# ML estimates for possibly hypothetical materials (not simulated directly)

crystal & space group & case & method & remark & result \\
\hline
a-Nb0.9Tm0.1O2.4 on 4H-SiC & - & - & ML-r2SCAN with hybrid band edges & a learned potential made the glass; this method failed a lab check; 4f levels left out & electron barrier -0.22 eV \\
CaMnHf2Se6 & No. 2 & vacancy-mediated Mn self-diffusion, ion charge: 1, path: the easiest & ML-HSE06 on a learned potential's paths & - & migration barrier 1.06 eV \\
NaInS2 & No. 166 & vacancy-mediated Na self-diffusion, path: the easiest & ML-r2SCAN on a learned potential's paths & - & migration barrier 0.69 eV \\
Ti19GeS36 & No. 164 & - & ML-r²SCAN & - & estimated band gap 0.00 eV \\
CrMnSi2 (001) surface & No. 4 & - & ML-r²SCAN & - & adsorption energy of O by r2SCAN -0.99 eV \\
ordered RaAl0.5Ga0.5H5 & No. 148 & - & ML-r²SCAN & - & estimated band gap 3.45 eV \\
Tm6Cr2S3O9 & No. 148 & Cr self-interstitial (Cr_i) & ML-HSE & further charges may be stable; 4f levels left out & transition level above valence band (0/-1) 2.72 eV \\
BL MnBi2Se4 & - & - & ML-r2SCAN+rVV10 & this method failed a lab check & work of separation 0.296 J/m² \\
BeZnGa3AgTe3S4 & P-1 & Nd on Ag's site & an ML model of the study of a defect (r2SCAN+rVV10, against HSE06's band edges, with one trapped carrier's self-interaction removed) & further charges may be stable & defect's formation energy in mid-gap, under the growth that favours it 2.65 eV \\
YScTe3 & R3m & (11-20) surface & an ML model of the study of adsorption in HSE06+D4 (starting from r2SCAN+rVV10's structures) & - & adsorption energy of CO by HSE06+D4 -0.95 eV \\
SRhCr4 (311) surface & No. 225 & - & ML-r²SCAN & - & work function 3.96 eV \\
Li2O(111)/Ni(001) interface & - & - & ML-r2SCAN+rVV10 & this method failed a lab check & work of separation 0.92 J/m² \\
amorphous Si0.97Ca0.03O1.97 & - & - & ML-r2SCAN with HSE06's shift & a learned potential made the glass; this method failed a lab check & estimated Tauc gap 7.70 eV \\
ErFeP (013) surface & No. 74 & - & ML-r²SCAN & - & work function 3.48 eV \\
trigonal BaMg2Bi2(10-11) deposited on rhombohedral BaGeF6(01-12) & - & - & ML-r2SCAN+rVV10 with HSE06 band edges & - & valence offset (film less substrate) 7.04 eV \\
PbTi0.25Ge0.75O3/Sr0.5Pb0.5Hf0.5Ti0.5O3 heterostructure grown on NdGaO3(001) & - & - & an ML model of a dielectric-dependent hybrid + spin-orbit coupling & this method failed a lab check & hole barrier from the first layer into the second -0.18 eV \\